Surrogate-model predictions for possibly hypothetical materials.

ML-r2SCAN+rVV10 run on amorphous Te0.68Ga0.17Zn0.15 (remark: a learned potential made the glass) finished: energy of formation ΔEf = -0.20 eV per atom
ML-r2SCAN+rVV10 run on amorphous La0.37Si0.25Ti0.24Al0.14O1.75 (remark: a learned potential made the glass) finished: energy of formation ΔEf = -3.43 eV per atom
ML-r2SCAN+rVV10 run on amorphous InSnZnOx (In:Sn:Zn = 44:35:21) (remark: a learned potential made the glass) finished: energy of formation ΔEf = -1.73 eV per atom
ML-r2SCAN+rVV10 run on amorphous Hf0.37Y0.33Zr0.3O1.84 (remark: a learned potential made the glass) finished: energy of formation ΔEf = -3.77 eV per atom
ML-r2SCAN+rVV10 run on amorphous Zn37Si31Ga22Sn10 oxide (remark: a learned potential made the glass) finished: energy of formation ΔEf = -2.18 eV per atom
ML-r2SCAN run on amorphous Fe0.81Nb0.19 (remark: a learned potential made the glass) finished: energy of formation ΔEf = 0.14 eV per atom
ML-r2SCAN+rVV10 run on amorphous Ta0.65Zr0.35O2.33 (remark: a learned potential made the glass) finished: energy of formation ΔEf = -3.23 eV per atom
ML-r2SCAN+rVV10 run on amorphous Si72N28 at 2.615 g/cm³ (remark: a learned potential made the glass) finished: energy of formation ΔEf = -0.32 eV per atom
ML-r2SCAN+rVV10 run on amorphous Bi45Ta42Zr13 oxide (remark: a learned potential made the glass) finished: energy of formation ΔEf = -2.49 eV per atom
ML-r2SCAN+rVV10 run on amorphous Hf0.53Y0.35Si0.12O1.82 (remark: a learned potential made the glass) finished: energy of formation ΔEf = -3.70 eV per atom
ML-r2SCAN+rVV10 run on amorphous Pb57Hf43 oxide (remark: a learned potential made the glass) finished: energy of formation ΔEf = -2.51 eV per atom
ML-r2SCAN+rVV10 run on amorphous Ta0.66Y0.27Si0.07O2.2 (remark: a learned potential made the glass) finished: energy of formation ΔEf = -3.25 eV per atom
ML-r2SCAN run on amorphous Co0.52Fe0.35Si0.13 (remark: a learned potential made the glass) finished: energy of formation ΔEf = -0.04 eV per atom
ML-r2SCAN+rVV10 run on amorphous Ba0.37Bi0.33Zr0.3 (remark: a learned potential made the glass) finished: energy of formation ΔEf = -0.48 eV per atom
ML-r2SCAN+rVV10 run on amorphous InYOx (In:Y = 93:7) (remark: a learned potential made the glass) finished: energy of formation ΔEf = -1.92 eV per atom
ML-r2SCAN run on amorphous Co0.62Ta0.2Si0.1B0.08 (remark: a learned potential made the glass) finished: energy of formation ΔEf = -0.09 eV per atom
ML-r2SCAN+rVV10 run on amorphous Ti55Zr39Ba6 oxide (remark: a learned potential made the glass) finished: energy of formation ΔEf = -3.47 eV per atom
ML-r2SCAN+rVV10 run on amorphous P0.62Zr0.38O2.31 (remark: a learned potential made the glass) finished: energy of formation ΔEf = -2.89 eV per atom
ML-r2SCAN+rVV10 run on amorphous Si65Ge21Ga9Ti5 oxide (remark: a learned potential made the glass) finished: energy of formation ΔEf = -2.63 eV per atom
ML-r2SCAN+rVV10 run on amorphous Te0.45Si0.31Ge0.24 (remark: a learned potential made the glass) finished: energy of formation ΔEf = 0.09 eV per atom
ML-r2SCAN+rVV10 run on amorphous Zr0.54Si0.46Ox (remark: a learned potential made the glass) finished: energy of formation ΔEf = -3.30 eV per atom
ML-r2SCAN+rVV10 run on amorphous Ge0.54Sb0.18Te0.18Se0.1 (remark: a learned potential made the glass) finished: energy of formation ΔEf = 0.08 eV per atom
ML-r2SCAN+rVV10 run on amorphous Sb-Te-Se (20 at.% Te and 20 at.% Se, balance Sb) (remark: a learned potential made the glass) finished: energy of formation ΔEf = 0.00 eV per atom
ML-r2SCAN+rVV10 run on amorphous Se0.71S0.16In0.13 (remark: a learned potential made the glass) finished: energy of formation ΔEf = -0.10 eV per atom